Ag2MgSiTeSe3 (Cm) by ML-r2SCAN+rVV10 and r2SCAN -> maximum thickness-mode electromechanical coupling coefficient k_t² 0.98 %